Estimated by a model fitted to DFT

According to ML-estimated r²SCAN+rVV10, a P63/mcm Zr5Si3(0001)/P63/mmc Ti3AlC2(0001) stack has a work of separation of 3.95 J m⁻². According to ML-estimated r²SCAN+rVV10, a P42/mnm SnO2(110)/P-3m1 ZrSe2(0001) stack has a work of separation of 0.32 J m⁻². At the ML-estimated r²SCAN+rVV10 level, a P6/mmm YCu5(0001)/Pm-3m YbPd(111) stack shows a work of separation of 3.27 J m⁻². At the ML-estimated r²SCAN+rVV10 level, a P63/mmc Pt2B(0001)/P63/mmc InSe(0001) stack (remark: this method failed a lab check: work of separation) shows a work of separation of 1.04 J m⁻². According to ML-estimated r²SCAN+rVV10, a C2/m Pt3Si(11-1)/F-43m YPtSb(100) stack (remark: this method failed a lab check: work of separation) has a work of separation of 2.61 J m⁻². According to ML-estimated r²SCAN+rVV10, a Fm-3m NdTe(100)/Fm-3m TaC(100) stack has a work of separation of 1.3 J m⁻². According to ML-estimated r²SCAN+rVV10, a Pm-3m BaMoO3(100)/Pnma NdScO3(101) stack (remark: this method failed a lab check: work of separation) has a work of separation of 2.45 J m⁻². According to ML-estimated r²SCAN+rVV10, an Im-3m Li(100)/F-43m BN(110) stack (remark: this method failed a lab check: work of separation) has a work of separation of 1.27 J m⁻². At the ML-estimated r²SCAN+rVV10 level, Fm-3m PbS(110) on P4mm PbTiO3(100) shows a work of separation of 0.75 J m⁻². At the ML-estimated r²SCAN+rVV10 level, R-3m B6P(10-11) on Fm-3m HfO2(110) shows a work of separation of 1.65 J m⁻². At the ML-estimated r²SCAN+rVV10 level, a R3m InSe(0001)/P-3m1 Sm2O2S(0001) stack shows a work of separation of 0.41 J m⁻². According to ML-estimated r²SCAN+rVV10, a Fm-3m PtIn2(111)/P42/nmc Nb4O5(101) stack has a work of separation of 1.68 J m⁻². According to ML-estimated r²SCAN+rVV10, a P42/mnm TiO2(100)/I41/amd LuPO4(100) stack has a work of separation of 0.48 J m⁻². At the ML-estimated r²SCAN+rVV10 level, P21/c Co2Al9(101) on Pmmn Cu3Ge(001) shows a work of separation of 2.54 J m⁻². According to ML-estimated r²SCAN+rVV10, an I41/amd LuVO4(100)/I41/a HfGeO4(112) stack has a work of separation of 1.74 J m⁻². At the ML-estimated r²SCAN+rVV10 level, a Fm-3m RbCl(100)/P212121 Ag2SiO3(001) stack shows a work of separation of 0.57 J m⁻². According to ML-estimated r²SCAN+rVV10, P63/mmc Ti(10-11) on Fm-3m YP(100) has a work of separation of 2.54 J m⁻². At the ML-estimated r²SCAN+rVV10 level, a Fm-3m Cu(100)/Fddd TiSi2(001) stack shows a work of separation of 3.14 J m⁻². According to ML-estimated r²SCAN+rVV10, a Pnma AlO2H(100)/P-3m1 SrMg2N2(10-11) stack has a work of separation of 1.17 J m⁻². At the ML-estimated r²SCAN+rVV10 level, MgTiO3(10−14) (ilmenite structure) covered by Zn(0001) (remark: this method failed a lab check: a work of adhesion's change between two substrates) shows a work of separation of 0.56 J m⁻². At the ML-estimated r²SCAN+rVV10 level, a Pnma Ni2Si(101)/P63/m Si3N4(10-10) stack (remark: this method failed a lab check: work of separation) shows a work of separation of 2.76 J m⁻². According to ML-estimated r²SCAN+rVV10, a Pnma FeB(110)/P-6m2 MoP(10-11) stack has a work of separation of 3.55 J m⁻². At the ML-estimated r²SCAN+rVV10 level, a Fm-3m CoSi2(111)/P63/mmc InGaO3(0001) stack (remark: this method failed a lab check: work of separation) shows a work of separation of 1.8 J m⁻². At the ML-estimated r²SCAN+rVV10 level, an I4/mcm Mo5Si3(100)/P4/nmm LiOH(001) stack (remark: this method failed a lab check: work of separation) shows a work of separation of 0.81 J m⁻².